| Compound | Symmetry | Method | Isotopically pure average lattice thermal conductivity at 300 K (r2SCAN, BTE) [W/(m·K)] |
|---|---|---|---|
| Li8N2Po | I4_1md | ML-r²SCAN | 2.82 |